Surrogate-model predictions

crystal  theory  remark  work of separation [J/m²]
CrO2(101)/TiW(111) [bcc (111)] interface  ML-r²SCAN+rVV10  -  5.34
PbBrF(001)/LaCuO2(01-12) interface  ML-r²SCAN+rVV10  -  0.33
Ca(111)/ErMg(111) interface  ML-r²SCAN+rVV10  -  1.46
Cu(100)/Hf3Ge2(100) interface  ML-r²SCAN+rVV10  -  3.25
Li(110)/Nb21S8(110) interface  ML-r²SCAN+rVV10  -  2.03
NdCd(110)/LaBr3(11-20) interface  ML-r²SCAN+rVV10  this method failed a lab check: work of separation  0.57
Be(0001)/Y2BiO2(101) interface  ML-r²SCAN+rVV10  -  1.53
VN(100)/YSb(100) interface  ML-r²SCAN+rVV10  -  1.06
TiN(001) on a PtCoO2(01−12) substrate  ML-r²SCAN+rVV10  this method has passed no lab check, and failed one on pairs that react  1.99
Pnma BaCu2Se2(100) on P21/c Ca3WO6(010)  ML-r²SCAN+rVV10  -  1.23
CsPbCl3(100)/MgO2H2(0001) interface  ML-r²SCAN+rVV10  -  0.33
Ru(0001)/GeSe(100) interface  ML-r²SCAN+rVV10  this method failed a lab check: work of separation  1.92
P4/nmm LaCuOS(001) on F-43m GaP(111)B  ML-r²SCAN+rVV10  -  1.89
Ni(111) on a B-terminated ZrB2(0001) substrate  ML-r²SCAN+rVV10  this method has passed no lab check, and failed one on pairs that react  5.42
Ta3Al2C(110)/Fe3O4(110) interface  ML-r²SCAN+rVV10  -  3.28
IrGe(001)/Sr3Ti2O7(001) interface  ML-r²SCAN+rVV10  this method failed a lab check: work of separation  1.06
cubic CdS(100)/LaOF(001) interface  ML-r²SCAN+rVV10  -  0.96
Pnma GdAlO3(100) on Fm-3m K2Se(110)  ML-r²SCAN+rVV10  -  0.91
HfIr3(100)/Pd20Te7(01-12) interface  ML-r²SCAN+rVV10  -  4.03
body-centered cubic W(111)/YB12(111) interface  ML-r²SCAN+rVV10  -  5.34
Pt5Se4(001)/TaTe4(100) interface  ML-r²SCAN+rVV10  -  0.7
TiGa3(112)/CaCO3(10-14) interface  ML-r²SCAN+rVV10  this method failed a lab check: work of separation  0.66
PaN(100)/AgAlTe2(110) interface  ML-r²SCAN+rVV10  this method failed a lab check: work of separation  1.28
GaSb(100)/NdSe2(100) interface  ML-r²SCAN+rVV10  -  0.78